| crystal | method | remark | Φ_Bp [eV] |
|---|---|---|---|
| Ni on AlN(10-10) | ML-r2SCAN with HSE06 band edges | this method failed a lab check | 2.48 |
| Si(111) with a ZrNi overlayer | ML-r2SCAN with HSE06 band edges | this method failed a lab check | 0.75 |
| Si(111) with a Hf5Si3 overlayer, with interfacial Sc | ML-r2SCAN with HSE06 band edges | this method failed a lab check | 0.79 |
| ZnO(000-1) with a HfSi overlayer | ML-r2SCAN with HSE06 band edges | this method failed a lab check | 2.42 |
| Ga2AsP(001) with a BePd overlayer | ML-r2SCAN with HSE06 band edges | this method failed a lab check | 0.70 |
| NbNi3 on AlGaN2(10-10) | ML-r2SCAN with HSE06 band edges | this method failed a lab check | 2.32 |
| InGaP2(110) with a Ru2B3 overlayer | ML-r2SCAN with HSE06 band edges | this method failed a lab check | 1.02 |
| BeTe(001) with a Ti5Te4 overlayer | ML-r2SCAN with HSE06 band edges | this method failed a lab check | 0.64 |
| LaGa2 on BeTe(110) | ML-r2SCAN with HSE06 band edges | this method failed a lab check | 0.92 |
| F-terminated diamond(111) with a ZrPd3 overlayer | ML-r2SCAN with HSE06 band edges | this method failed a lab check | 4.51 |
| RhPb2 on SiGe(110) | ML-r2SCAN with HSE06 band edges | this method failed a lab check | 0.22 |
| Ta5Si3 on c-BN(001) | ML-r2SCAN with HSE06 band edges | this method failed a lab check | 2.72 |